Surrogate-model predictions

[estimated HSE06] zinc-blende GaAs, Be at a Ga site paired with a C atom at an interstitial site (remark: shallow levels aren't counted): ε(0/-1) − E_V = 0.66 eV
[ML-HSE06] m-ZrO2, K_i defect immediately neighbouring Nb substituting for Zr (remark: shallow levels aren't counted): transition level above valence band (+2/+1) = 3.59 eV